Estimated by a model fitted to DFT

Formula, Symmetry, Case, Method, Result
SiC, P63mc, "vanadium migration by the interstitial mechanism, 4H, charge -1", ML-estimated r2SCAN, migration barrier 2.78 eV
polar orthorhombic HfO2, -, vacancy on the O site beside Lu at a Hf site, ML-predicted HSE06, binding energy of the neutral pair 3.82 eV